Predictions of a model fitted to DFT for materials that may not exist (not first-principles results):

Crystal & Space group & Functional & Electronic part of the relative permittivity (ε_el) \\
\hline
TaFeNiMoO6 & P21 & ML-r²SCAN+U and HSE06 & 5.46 \\